Machine-learning estimates, not calculations

crystal  space group  case  method  remark  result
α-Al2O3  R-3c  gallium-cobalt pair (Ga_{Al}–Co_{i})  estimated HSE  shallow levels aren't counted  trap level E_t − E_v (+/0) 6.28 eV
InGaZnO4  P2/m  niobium-tantalum pair (Nb_{Ga}–Ta_{Zn}), ordered mixed crystal  estimated HSE  shallow levels aren't counted  trap level E_t − E_v (4+/3+) 2.1 eV
BN  F-43m  C on N's site next to F on N's site  ML-HSE  shallow levels aren't counted  trap level E_t − E_v (+/0) 4.22 eV
anatase TiO2  -  molybdenum-zirconium pair (Mo_{Ti}–Zr_{Ti})  surrogate HSE  shallow levels aren't counted  trap level E_t − E_v (2+/+) 2.9 eV
cubic CdTe  -  fluorine-titanium pair (F_{Te}–Ti_{Cd})  ML-HSE  shallow levels aren't counted  trap level E_t − E_v (3+/+) 0.4 eV
wurtzite ZnO  P63mc  As on O's site next to Cu on Zn's site  estimated HSE  shallow levels aren't counted  trap level E_t − E_v (4+/3+) 0.02 eV
o-HfO2  Pca21  indium-selenium pair (In_{Hf}–Se_{O})  ML-estimated HSE  shallow levels aren't counted  trap level E_t − E_v (-/2-) 5.89 eV
cubic diamond (C)  -  copper-copper pair (Cu_{i}–Cu_{i})  ML-predicted HSE  shallow levels aren't counted  trap level E_t − E_v (+/0) 2.27 eV
zincblende GaP  F-43m  vacancy-vacancy pair (V_{P}–V_{P})  ML-predicted HSE  shallow levels aren't counted  trap level E_t − E_v (0/2-) 1.38 eV
β-Ga2O3  C2/m  Mo on Ga's site next to interstitial N  ML-HSE  shallow levels aren't counted  trap level E_t − E_v (2+/+) 1.88 eV
monoclinic ZrO2  P21/c  carbon-zinc pair (C_{O}–Zn_{Zr})  estimated HSE  shallow levels aren't counted  trap level E_t − E_v (2+/+) 3.47 eV
zincblende GaAs  -  iron-nitrogen pair (Fe_{Ga}–N_{As})  estimated HSE  shallow levels aren't counted  trap level E_t − E_v (0/-) 0.37 eV
HfSiO4  I41/amd  Cu on Hf's site next to Ta on Si's site  surrogate HSE  shallow levels aren't counted  trap level E_t − E_v (-/2-) 2.96 eV
beta-Si3N4  P63/m  Ag on Si's site next to Al on Si's site  estimated HSE  shallow levels aren't counted  trap level E_t − E_v (3-/4-) 3.74 eV
3C-SiC  -  chlorine-nitrogen pair (Cl_{C}–N_{C})  ML-predicted HSE  shallow levels aren't counted  trap level E_t − E_v (+/0) 2.09 eV
sinoite (Si2N2O)  -  phosphorus-chromium pair (P_{N}–Cr_{i})  surrogate HSE  shallow levels aren't counted  trap level E_t − E_v (-/2-) 6.18 eV